Estimates from a network trained on simulations.

Task: estimate the ML-RPBE result for the Ta4SnC2(130) surface (space group No. 63).
Answer: ΔE_H (RPBE) -0.88 eV

Task: estimate the ML-r²SCAN result for the Mg2Ag3Ge(10-17) surface (space group No. 194).
Answer: energy of nitrogen adsorption with the regularized-restored SCAN (r²SCAN) functional 0.46 eV

Q: What does ML-r²SCAN give for the CuPa2S4(100) surface (space group No. 227)?
A: The OOH adsorption energy using the regularized-restored SCAN (r²SCAN) functional is 2.51 eV.

Task: estimate the ML model of the study of adsorption in HSE06 (starting from r2SCAN's structures) result for the (011) surface of Be4Nb5Ni10B6 (space group P1).
Answer: HSE06 adsorption energy of H -1.08 eV

Task: estimate the ML-RPBE result for the (0001) surface of MgTaO (space group R-3m).
Answer: ΔE_H (RPBE) -0.48 eV

Q: What does ML-r²SCAN give for the CdZnGe2P4(211) surface (space group No. 82)?
A: The CO adsorption energy using the regularized-restored SCAN (r²SCAN) functional is -0.51 eV.

Q: What does ML-RPBE give for the (021) surface of Ag2HfF6 (space group C2/c)?
A: The CH3 adsorption energy (RPBE) is 1.61 eV.

Q: What does an ML model of the study of adsorption in HSE06+D4 (starting from r2SCAN's structures) give for the Y2MgPd3Ge4(112) surface (space group No. 115)?
A: The E_ads of CO (HSE06+D4) is -1.10 eV.

Q: What does an ML model of the study of adsorption in HSE06 (starting from r2SCAN's structures) give for the Zr2CuAs3(102) surface (space group No. 115)?
A: The HSE06 adsorption energy of H is -0.49 eV.

Task: estimate the ML-RPBE result for the PdTh8(001) surface (space group No. 139).
Answer: CO adsorption energy (RPBE) -2.34 eV

Task: estimate the ML-RPBE result for the Fe5Ga3(201) surface (space group No. 65).
Answer: ΔE_H (RPBE) -0.69 eV

Task: estimate the ML-r²SCAN result for the Pd5PbSi(001) surface (space group No. 123).
Answer: energy of hydrogen adsorption with the regularized-restored SCAN (r²SCAN) functional -0.49 eV

Task: estimate the ML-RPBE result for the CaCu5-type SrPt5(10-10) surface.
Answer: CH3 adsorption energy (RPBE) 0.47 eV

Q: What does ML-RPBE give for the (041) surface of Zr2NiB6 (space group Pbam)?
A: The ΔE_C (RPBE) is 1.94 eV.

Task: estimate the ML-RPBE result for the CrCo7(211) surface (space group No. 225).
Answer: ΔE_H (RPBE) -0.54 eV

Q: What does ML-RPBE give for the (0001) surface of SrCaIrSi (space group R3m)?
A: The OH adsorption energy (RPBE) is -1.98 eV.

Q: What does an ML model of the study of adsorption in HSE06+D4 (starting from r2SCAN's structures) give for the Ni2NbGa(331) surface (space group No. 225)?
A: The H adsorption energy (HSE06+D4) is -0.98 eV.

Task: estimate the ML-RPBE result for the BaFe2Si2(101) surface (space group No. 139).
Answer: ΔE_H (RPBE) -0.42 eV

Q: What does ML-RPBE give for the Ti9O2N4(11-23) surface (space group No. 165)?
A: The ΔE_H (RPBE) is -0.96 eV.

Q: What does ML-RPBE give for the HgSb2(100) surface (space group No. 33)?
A: The ΔE_N (RPBE) is 1.99 eV.

Q: What does an ML model of the study of adsorption in HSE06+D4 (starting from r2SCAN+rVV10's structures) give for the (010) surface of Rb6PdGe2S8 (space group C2/m)?
A: The E_ads of CO (HSE06+D4) is -0.46 eV.

Task: estimate the ML-RPBE result for the LaNb2O4(001) surface (space group No. 63).
Answer: ΔE_H (RPBE) -0.65 eV

Q: What does ML-r²SCAN give for the (130) surface of Hf4NiC2 (space group Cmcm)?
A: The energy of hydrogen adsorption with the regularized-restored SCAN (r²SCAN) functional is -1.30 eV.

Q: What does an ML model of the study of adsorption in HSE06+D4 (starting from r2SCAN's structures) give for the (10-2) surface of La2Si2O7 (space group P21/c)?
A: The H adsorption energy (HSE06+D4) is 1.37 eV.